Estimates, from a fitted model

For each compound: ML-estimated formation enthalpy [eV/atom]; ML-estimated bulk modulus [gigapascals]; ML-estimated hardness [gigapascals]; ML-estimated volume per atom [Å³]; ML-estimated thermal conductivity k [W/(cm K)]
CNb2: -0.60 236 10 13.9 0.38
B2Cl33Cs9Sc6: -2.29 16.2 1.1 30 0.0078
HgTeO4: -0.90 113 3.7 13.2 0.040
Ba2Sb2O7: -2.40 131 8 14.7 0.030
cubic Pb16S7 [#217]: -0.29 34.0 0.53 29 0.048
EuHO: -2.14 56 4.5 14.3 0.033
orthorhombic Ce2GaTa3 [#71]: -0.26 100 5.3 22 0.045
Cl7ILiNd: -1.56 18.8 1.0 27 0.0061
F16Ho3Mn2Na3: -3.69 70 2.1 13.2 0.018
monoclinic C2Li2S4 [#14]: -0.52 22.2 1.3 17.3 0.024
Na0.2Li1.8ZrO3 [C2/c]: -3.03 99 6.8 10.5 0.027
AgOPSi: -1.01 56 5.3 16.9 0.026
La1.9Nd0.1C2.931: -0.34 90 7.3 17.2 0.027
triclinic Lu4O12Pt3 [#2]: -2.40 198 12 11.6 0.050
O3RhSc: -2.42 212 14 10.4 0.078
CuH3NO5: -0.64 21.7 1.1 9.9 0.019
ordered Li2I1.5Cl9.5: -0.80 12.1 0.78 26 0.0070
trigonal Te3Tl [#165]: -0.12 21.9 0.61 33 0.018
BiO0.2Se0.8I: -0.45 25.5 0.9 31 0.0056
BrFeO: -1.25 32.6 3.2 18.4 0.069
Ag4S7Sb3Tl: -0.26 29.4 0.9 23 0.0028
Li6Cd8Se11 [P-1]: -0.94 42.5 1.2 24 0.021
ClH8NaO6: -0.93 22.5 0.60 9.8 0.012
LiAsCS [C2/c]: -0.18 19.1 2.2 20 0.042
Mn8O17: -1.79 197 12 9.6 0.20
orthorhombic Mo1.54Pt0.46 [#51]: -0.12 292 7.3 15.4 0.18
Dy11Ni4P9: -1.43 101 6.2 20 0.11
TeSe2: -0.03 19.2 0.9 28 0.016
BiDyO3: -2.53 86 5.1 15.2 0.015
BrCuHO: -0.78 33.1 2.2 14.5 0.032
Na3AlC9N5: -0.01 24.1 2.8 16.2 0.036
C6Te6: 0.67 25.9 3.0 23 0.09